C3H9ClOPdS [P-1] | ML-DFT (r2SCAN) | highest longitudinal-optic (LO) polar mode frequency 3272 cm-1